Surrogate-model predictions

ML-predicted HSE06 predicts that a complex of the Fe_i defect and one H atom in an interstitial position at nearest-neighbour separation in wurtzite AlN (remark: shallow levels aren't counted) has a thermodynamic charge transition level (+1/0) from the valence band of 2.76 eV.

surrogate HSE06 gives a Fe_i interstitial beside F substituting for As in zinc-blende GaAs (F-43m) a binding energy at E_F = the conduction band's bottom of 1.03 eV.

ML-estimated HSE06 predicts that P substituting for O as a nearest neighbour of Zn on the Al sublattice in α-Al2O3 (R-3c) has an energy released by the reaction P_O(+5) + Zn_Al(0) → P_O–Zn_Al(+5) of 2.75 eV.

ML-estimated HSE06 gives the B_Cu-Cl_O pair in cuprite Cu2O a E_B (neutral) of 0.57 eV.

ML-predicted r2SCAN gives interstitial Pd atoms in the +2 charge state in orthorhombic Si2N2O a migration barrier of 0.55 eV.

ML-r2SCAN gives the W_Zn–V_Zn complex carrying total charge -1 in zinc-blende ZnTe an activation energy for migration of 1.74 eV.

ML-estimated HSE06 gives a nearest-neighbor pair of Zr substituting for B and Hf substituting for B in cubic BAs (remark: shallow levels aren't counted) a transition level above valence band (+1/0) of 1.79 eV.

surrogate r2SCAN predicts that vacancy-mediated Si diffusion in AlAs (F-43m) (zinc-blende, on As's site, paired with a vacancy of As, charge 0) has a hopping barrier for long-range diffusion of 2.54 eV.

surrogate HSE06 gives substitutional Zn on the C site and B occupying one Si site on neighbouring sites in 4H-SiC (remark: shallow levels aren't counted) a transition level above valence band (-1/-2) of 2.04 eV.

ML-HSE06 gives Hf on B's site next to Mg on B's site in bulk hexagonal BN a binding energy (positive if they attract) (Hf_B(0) + Mg_B(-1) → Hf_B–Mg_B(-1)) of 0.96 eV.

estimated HSE06 predicts that the first-neighbour pair formed by Br substituting for N and the Na_Si substitutional defect in β-Si3N4 (remark: shallow levels aren't counted) has a (0/-1) level measured from the valence band maximum of 2.25 eV.

surrogate HSE06 gives the V_Si-Co_i pair in zinc-blende SiGe (an ordered alloy) (remark: shallow levels aren't counted) a transition level above valence band (0/-1) of 0.43 eV.

ML-predicted HSE06 predicts that a Sr atom occupying a Ga site beside Hf at a Ga site in monoclinic Ga2O3 has a binding energy in the neutral charge state of 3.8 eV.

surrogate HSE06 gives a nearest-neighbor pair of the oxygen vacancy and substitutional carbon on the oxygen sublattice in rock-salt MgO a binding energy with the Fermi level at mid-gap of 0.91 eV.

surrogate HSE06 gives substitutional Li on the Hf site paired with the La_Hf substitutional defect at nearest-neighbour distance in monoclinic HfO2 (remark: shallow levels aren't counted) a transition level above valence band (-2/-4) of 2.29 eV.

estimated HSE06 predicts that Te on Si's site next to interstitial Co in silicon has a binding energy with pair and constituents neutral of 0.45 eV.

ML-predicted HSE06 predicts that C on Zr's site next to N on O's site in monoclinic ZrO2 has an energy lowering upon pairing, C_Zr(-4) + N_O(-1) → C_Zr–N_O(-5) of -0.42 eV.

surrogate HSE06 gives a nearest-neighbor pair of Te substituting for Ge and a S atom occupying a Ge site in diamond-cubic Ge (Fd-3m) an energy lowering upon pairing, S_Ge(0) + Te_Ge(+2) + 2 e⁻ → S_Ge–Te_Ge(0) of 1.67 eV.

ML-estimated HSE06 predicts that Se on O's site next to Y on Hf's site in HfZrO4 (Pc) (an ordered alloy) (remark: shallow levels aren't counted) has a transition level below conduction band (+3/+1) of 4.24 eV.

estimated HSE06 predicts that F on P's site next to Sn on In's site in zinc-blende InP (remark: shallow levels aren't counted) has a +3/+1 thermodynamic level below the CBM of 1.08 eV.

ML-predicted HSE06 predicts that indium in place of one lanthanum atom next to tellurium in place of one oxygen atom in hexagonal La2O3 (remark: shallow levels aren't counted) has a transition level above valence band (+8/+6) of 0.3 eV.

estimated r2SCAN gives the -1 state of Ga-site Ta with an adjacent Ga vacancy in GaN (P63mc) (wurtzite) a hopping barrier for long-range diffusion of 2.69 eV.

ML-estimated HSE06 predicts that substitutional Sc on the W site paired with one La atom in place of a host W atom at nearest-neighbour distance in bulk 2H-WSe2 has a pair binding energy for a Fermi level at the conduction band's bottom of -0.94 eV.

estimated HSE06 predicts that cadmium at an indium site next to hafnium at an indium site in bixbyite In2O3 (remark: shallow levels aren't counted) has a transition level above valence band (+1/0) of 0.41 eV.